Machine-learned estimates follow: all values approximate what the named method would give, and none is a calculation or measurement. Some random noise has been added.

The ML-estimated r2SCAN number for the relaxed work of adhesion of Pd (001)/SrMoO3 (110) (cubic perovskite type) with 1/3 ML of Mn between film and substrate (remark: not checked against measurements) is 1.73 J/m^2.
For the association energy (neutral defects, energy released on pairing) of interstitial C next to interstitial H in HfSiO4 (I41/amd), ML-estimated HSE06 yields about 4.1 eV.
For the binding energy of the added interstitial of diamond cubic Si (Fd-3m) containing an interstitial Zr atom attached to a cluster of two Te substituted next to a vacancy (remark: all defects neutral), ML-estimated HSE06 yields about 2.0 eV.
The ML-estimated r2SCAN+rVV10 relaxed interfacial work of separation for Zn (0001) in contact with NbB (111) (CrB type) across an interface containing Si at 3.6 atoms per nm² (remark: this method has passed no lab check, and failed one on pairs that react) is 2.0 J/m^2.
The binding energy (positive if they attract) (between neutral defects) that ML-estimated HSE06 assigns to As on Al's site next to Si on O's site in α-Al2O3 (R-3c) is 4.63 eV.
ML-estimated HSE06 pairing energy (positive = bound) for neutral defects for Sn_Hf-Fe_i in ferroelectric orthorhombic HfO2: about 1.15 eV.
The value we adopt for the ML-estimated r2SCAN segregation energy (dopant energy at the best interface site minus that inside the semiconductor) of the Be_Si substitutional defect placed at the amorphous Hf0.7Al0.3O1.59N0.18-on-SiGe (100) interface (remark: an idealized interface; a learned potential made the glass) is -0.7 eV.
Density functional theory with ML-estimated r2SCAN puts the interfacial segregation energy (energy at the preferred interface site, taking the semiconductor interior as zero) for Al on a host lattice site at the CoSi (FeSi type)/Ge (100) interface (remark: an idealized interface) at about -1.3 eV.
Note that the ML-estimated HSE06 pairing energy for neutral pair from neutral constituents (positive means attraction) for the Pd_{i}-C_{Ge} complex in Ge is 0.26 eV.
For the Si-on-Ge substitution sitting between the CaSi film and the Ge (110) surface (remark: an idealized interface), ML-estimated r2SCAN gives the segregation energy per atom (most stable interface position minus a position inside the semiconductor) as 0.3 eV.
Next is Sr5Si3 on SiGe (100) with a single Ag interstitial at the interface (remark: an idealized interface), where ML-estimated r2SCAN puts the interface segregation energy (referenced to the dopant inside the semiconductor, negative if the best interface site attracts it) at -2.44 eV.
The binding energy (positive if they attract) (between neutral defects) obtained with ML-estimated HSE06 for a pair made of an interstitial Cr atom and Sb substituting for Ga in GaP is about 0.4 eV.
Applied to interstitial Hf next to interstitial O in zinc-blende SiGe (F-43m, an ordered alloy), ML-estimated HSE06 gives the binding energy (positive if they attract) (between neutral defects) as 1.20 eV.
The ML-estimated HSE06 data give the binding energy E<sub>b</sub> (neutral pair from neutral constituents, positive means attraction) for a complex of a substitutional vanadium atom and a substitutional Ru atom in diamond-cubic Ge as 1.9 eV.
ML-estimated r2SCAN predicts the minimum segregation energy (interface minus semiconductor interior, at the most favourable site) for a single Ni interstitial at the Ge (100) face beneath a layer of amorphous Tm0.9Zn0.1O1.45 (remark: an idealized interface; a learned potential made the glass) to be -2.2 eV.
The ML-estimated HSE06 number for the binding energy (positive if they attract) (between neutral defects) of a nearest-neighbor Cd(Si)–Pt(i) pair in alpha-quartz silicon(IV) oxide is about 7.04 eV.
